Rough figures, taken from calculations and perturbed at random

approximate HSE06 gives the Zn_Al-V_Al complex in wurtzite AlN in P63mc (remark: Zn_Al–v_Al can rearrange into a lower defect; v_Al can rearrange into a lower defect) a E_B (neutral) of 0.81 eV.
approximate r2SCAN gives interstitially diffusing Zr in the +4 charge state in La2O3 (hexagonal) a migration barrier (within the (0 0 1) plane) of 1.28 eV.